# Learned estimates of DFT results for real and hypothetical materials (not calculations)

Crystal, Functional, Unrelaxed work of separation [J/m²]
ML WS2 on a Mg(0001) electrode, ML-r2SCAN+rVV10, 0.46
ML WSe2 on a Ni(100) electrode, ML-r2SCAN+rVV10, 1.25